Estimates, from a fitted model

# ML-estimated direct bandgap [eV]
orthorhombic InSeBr (space group Pnma) is 2.75
Na₀.₀₉K₂.₉₁Sb is 1.20
monoclinic Tl₂PdI₄ (space group P2₁) is 1.45
Ge0.95Sb0.05 is 0.67
K₅Ta₈SbO₂₅ is 4.34
Ga1.7O3Sc0.3 (space group C2/m) is 5.35
Al₁.₈₁Ga₀.₁₉O₃ is 8.08
WC₆O₆ is 3.53
AlHTe is 3.33
Ir0.6Co0.4O2 is 0.81
SbSeBr₃ is 2.12
Ba₃P₂S₈ is 3.47
SrPdO₃ is 1.86
Sn₀.₈₈In₀.₁₂Se is 0.77
Ba₄Ti₃IrO₁₂ is 1.57
ScWN₃ is 2.39